Surrogate-model predictions

formula  system  functional  remark  result
4H-SiC  In on Si's site next to Ti on Si's site  ML-estimated HSE06  shallow levels aren't counted  E(0/-1) − E_VBM 0.33 eV
w-AlN  Ti replacing an Al atom beside a Sn atom occupying an Al site  ML-predicted HSE06  shallow levels aren't counted  0/-1 ionization level above the VBM 4.3 eV